Estimates, from a fitted model

For each compound: ML-estimated thermal conductivity [W/(m K)]; ML-estimated formation enthalpy [eV atom⁻¹]; ML-estimated highest phonon frequency [cm⁻¹]; ML-estimated Debye temperature [K]
Sr2SbNbO6 is 1.19, -2.8, 812, 358
Sm2Ti0.12Zr1.88O7 is 1.69, -3.8, 776, 511
Na2In8Se13 is 1.27, -0.75, 248, 173
SnHfSr2O6 is 3.97, -3.2, 780, 473
Bi4Si3Se12 is 0.72, -0.40, 465, 180
Br3F13 is 1.09, -1.0, 695, 178
HoLaS3 is 1.43, -2.4, 329, 282
PdAg6Ba3S7 is 0.391, -1.0, 315, 197
K3EuAs2O8 (space group P21/m) is 2.51, -2.3, 906, 311
Ho1.97Ni0.03O3 is 7.5, -3.9, 614, 395
MgCr2Se4 is 3.29, -0.9, 313, 266
AlEu3As3 is 1.54, -1.3, 285, 240
Al2Mg3Si3S12 is 1.66, -1.3, 582, 412
Sn3InCd3N7 is 12.3, 0.02, 672, 376
Pd2KBr5 is 1.04, -0.8, 259, 131
TlTeH is 0.93, -0.09, 1425, 109
B11H2OTa11 is 33.7, -0.77, 1100, 524
cubic EuS0.53Se0.47 (space group Fm-3m) is 2.61, -2.4, 185, 243
orthorhombic YTeAs (space group Pnma) is 1.96, -1.3, 228, 284
FeHfSb is 10.0, -0.50, 247, 291
AlIO5 is 6.0, -1.3, 937, 438
Ag2Cu3Lu3BrO8 is 2.13, -2.0, 660, 286
NdBa4B3O10 is 1.43, -3.2, 1285, 327
BaKF3 is 2.42, -3.7, 303, 281